Neural-network predictions for known or invented materials:

ML-r2SCAN with HSE06 band edges run on OsB₂/AlSb(001) (remark: this method failed a lab check) finished: n-SBH = 0.86 eV
ML-r2SCAN with HSE06 band edges run on RhPb/In₂AsP(001) (remark: this method failed a lab check) finished: n-SBH = 0.01 eV
ML-r2SCAN with HSE06 band edges run on Er3Si5 on GaN(10-10) (remark: this method failed a lab check; 4f levels left out) finished: n-SBH = 0.66 eV
ML-r2SCAN with HSE06 band edges run on NbNi3 on 6H-SiC(0001) (remark: this method failed a lab check) finished: n-SBH = 1.28 eV
ML-r2SCAN with HSE06 band edges run on SrSi/AlGaN₂(0001) (remark: this method failed a lab check) finished: n-SBH = 0.57 eV
ML-r2SCAN with HSE06 band edges run on NbH₂/diamond(001) (remark: this method failed a lab check) finished: n-SBH = 4.18 eV
ML-r2SCAN with HSE06 band edges run on TaPd₂/InGaP₂(110) (remark: this method failed a lab check) finished: n-SBH = 0.81 eV
ML-r2SCAN with HSE06 band edges run on Ni₂In₃/Si(001), with interfacial Y (remark: this method failed a lab check) finished: n-SBH = 0.40 eV
ML-r2SCAN with HSE06 band edges run on Y₅Sn₃/ZnO(101̄0) (remark: this method failed a lab check) finished: n-SBH = -0.25 eV
ML-r2SCAN with HSE06 band edges run on TiS on SiGe(110) (remark: this method failed a lab check) finished: n-SBH = 0.65 eV
ML-r2SCAN with HSE06 band edges run on YB₁₂/Ge(110) (remark: this method failed a lab check) finished: n-SBH = 0.47 eV
ML-r2SCAN with HSE06 band edges run on IrSi/Ga₂AsSb(001) (remark: this method failed a lab check) finished: n-SBH = 0.13 eV
ML-r2SCAN with HSE06 band edges run on ScGa₂/β-Ga₂O₃(2̄01) (remark: this method failed a lab check) finished: n-SBH = -0.25 eV
ML-r2SCAN with HSE06 band edges run on NbCrN on ZnSe(110) (remark: this method failed a lab check) finished: n-SBH = 0.78 eV
ML-r2SCAN with HSE06 band edges run on Ta2Si on AlGaSb2(001) (remark: this method failed a lab check) finished: n-SBH = 0.51 eV
ML-r2SCAN with HSE06 band edges run on PtCoO₂/Ge(001) (remark: this method failed a lab check) finished: n-SBH = 0.41 eV